Output of a DFT surrogate for materials that may not exist (not calculations):

Within ML-r2SCAN+rVV10 with HSE06 band edges, a cubic Ca(100)/tetragonal AgInS2(110) Schottky contact (remark: this method failed a lab check) is found to have an electron barrier of -0.3 eV.
a hexagonal NbB2(10-11)/rhombohedral KDyS2(0001) Schottky contact was studied in ML-r2SCAN+rVV10 with HSE06 band edges (remark: this method failed a lab check; 4f levels left out), where its electron barrier equals 2.9 eV.
Within ML-r2SCAN+rVV10 with HSE06 band edges, a hexagonal Mg(0001)/α-GaF3(0001) Schottky contact, fit 2 (remark: this method failed a lab check) is found to have an electron barrier of 0.6 eV.
P6/mmm BaAg5(0001) on F-43m CdTe(110) was studied in ML-r2SCAN+rVV10 with HSE06 band edges (remark: this method failed a lab check), where its electron barrier equals 0.3 eV.
Within ML-r2SCAN+rVV10 with HSE06 band edges, a cubic TiN(100)/cubic BAs(110) Schottky contact (remark: this method failed a lab check) is found to have an electron barrier of 1.3 eV.
Within ML-r2SCAN+rVV10 with HSE06 band edges, P63/mmc C(0001) on I-42m Cu2CdSnTe4(101) (remark: this method failed a lab check) is found to have an electron barrier of 0.1 eV.
Within ML-r2SCAN+rVV10 with HSE06 band edges, a monoclinic Pd5B2(100)/rhombohedral B(01-12) Schottky contact, fit 2 (remark: this method failed a lab check) is found to have an electron barrier of 1.6 eV.
P4/mmm MnPd(101) on Pna21 ZnSiN2(120), fit 2 was studied in ML-r2SCAN+rVV10 with HSE06 band edges (remark: this method failed a lab check), where its electron barrier equals 2.6 eV.
Fm-3m Au(111) on P3121 BaZnO2(01-12) was studied in ML-r2SCAN+rVV10 with HSE06 band edges (remark: this method failed a lab check), where its electron barrier equals 2.2 eV.
Cmcm ScSi(001) on R-3m Bi2Te2Se(0001) was studied in ML-r2SCAN+rVV10 with HSE06 band edges (remark: this method failed a lab check), where its electron barrier equals -0.9 eV.
Within ML-r2SCAN+rVV10 with HSE06 band edges, Pm-3m NdCd(100) on F-43m CuI(110) (remark: this method failed a lab check; 4f levels left out) is found to have an electron barrier of 1.1 eV.
Within ML-r2SCAN+rVV10 with HSE06 band edges, Fd-3m PrMg2(110) on P-3m1 La2O3(0001) (remark: this method failed a lab check; 4f levels left out) is found to have an electron barrier of 1.2 eV.
a D019 Ti3Al(0001)/cubic GaN(110) Schottky contact, fit 2 was studied in ML-r2SCAN+rVV10 with HSE06 band edges (remark: this method failed a lab check), where its electron barrier equals 0.6 eV.
P63/mmc Nb2GaC(0001) on R-3c InBO3(10-11), fit 2 was studied in ML-r2SCAN+rVV10 with HSE06 band edges (remark: this method failed a lab check), where its electron barrier equals 0.7 eV.
Within ML-r2SCAN+rVV10 with HSE06 band edges, a cubic RuAl(100)/cubic CsPbF3(100) Schottky contact (remark: this method failed a lab check) is found to have an electron barrier of 1.6 eV.
Within ML-r2SCAN+rVV10 with HSE06 band edges, a hexagonal WN(10-10)/tetragonal Tb2O2Te(102) Schottky contact (remark: this method failed a lab check; 4f levels left out) is found to have an electron barrier of 1.5 eV.
Im-3m V(110) on R-3m CaGa2As2(10-14) was studied in ML-r2SCAN+rVV10 with HSE06 band edges (remark: this method failed a lab check), where its electron barrier equals 0.6 eV.
Within ML-r2SCAN+rVV10 with HSE06 band edges, a hexagonal Pm(0001)/trigonal Ge2Sb2Te5(0001) Schottky contact (remark: this method failed a lab check; 4f levels left out) is found to have an electron barrier of 0.0 eV.
Within ML-r2SCAN+rVV10 with HSE06 band edges, Pm-3n V3Sn(111) on Cmc21 SrBi2Ta2O9(100) (remark: this method failed a lab check) is found to have an electron barrier of 0.7 eV.
Within ML-r2SCAN+rVV10 with HSE06 band edges, a cubic TaIr3(111)/orthorhombic Sb2Se3(100) Schottky contact (remark: this method failed a lab check) is found to have an electron barrier of 0.8 eV.
a β-DyH2(110)/orthorhombic NaAlF4(010) Schottky contact was studied in ML-r2SCAN+rVV10 with HSE06 band edges (remark: this method failed a lab check; 4f levels left out), where its electron barrier equals 0.8 eV.
Within ML-r2SCAN+rVV10 with HSE06 band edges, a face-centered cubic Al(111)/orthorhombic RbO(011) Schottky contact (remark: this method failed a lab check) is found to have an electron barrier of 2.7 eV.
a B1 LaBi(100)/tetragonal CsN3(100) Schottky contact was studied in ML-r2SCAN+rVV10 with HSE06 band edges (remark: this method failed a lab check), where its electron barrier equals 1.6 eV.
I4/mcm Hf2Si(001) on F-43m SiC(110) was studied in ML-r2SCAN+rVV10 with HSE06 band edges (remark: this method failed a lab check), where its electron barrier equals 0.6 eV.